Calculated results with some random noise added

At the approximate HSE06 level, Si in place of one Hf atom beside C in place of one O atom in HfO2 (Pca21) (remark: some electrons of C_O–Si_Hf(-4) may be the host's own) shows a binding energy (positive if they attract) (C_O(-2) + Si_Hf(-2) → C_O–Si_Hf(-4)) of -0.12 eV.